Machine-learning estimates, not calculations

Within ML-r2SCAN+rVV10, TaO₂(110)/Bi₂O₂Te(112) (remark: this method failed a lab check: work of separation) is found to have a work of separation (WoS) of 1.09 J m-2. P63/mmc PtSb(10-10) on R-3m B(11-20) was studied in ML-r2SCAN+rVV10 (remark: this method failed a lab check: work of separation), where its work of separation (WoS) equals 2.06 J m-2. Fe(111)/Al₄C₃(0001) was studied in ML-r2SCAN+rVV10 (remark: this method failed a lab check: work of separation), where its work of separation (WoS) equals 1.72 J m-2. Within ML-r2SCAN+rVV10, Os(10-10)/CaAg(001) is found to have a work of separation (WoS) of 2.85 J m-2. Cmcm CaPtO3(011) on P213 FeSi(100) was studied in ML-r2SCAN+rVV10, where its work of separation (WoS) equals 3.03 J m-2. MoN(11-20)/GdTaO₄(001) was studied in ML-r2SCAN+rVV10 (remark: this method failed a lab check: work of separation), where its work of separation (WoS) equals 2.66 J m-2. Within ML-r2SCAN+rVV10, YNi₂(110)/LuNbO₄(010) (remark: this method failed a lab check: work of separation) is found to have a work of separation (WoS) of 1.65 J m-2. P63/mmc Ti(10-11) on P-421c Pd4Se(100) was studied in ML-r2SCAN+rVV10, where its work of separation (WoS) equals 5.32 J m-2. Within ML-r2SCAN+rVV10, ZrN(100)/LiBr(110) (remark: this method failed a lab check: work of separation) is found to have a work of separation (WoS) of 0.58 J m-2. Al(100)/GeF₂(101) was studied in ML-r2SCAN+rVV10 (remark: this method failed a lab check: work of separation), where its work of separation (WoS) equals 0.66 J m-2. Within ML-r2SCAN+rVV10, Re(0001)/Ta₂Si(112) (remark: this method has passed no lab check, and failed one on pairs that react) is found to have an interfacial cleavage energy of 4.73 J m-2. Sc(0001)/YTaO₄(−111) was studied in ML-r2SCAN+rVV10 (remark: this method failed a lab check: a work of adhesion's change between two substrates), where its interfacial cleavage energy equals 2.15 J m-2.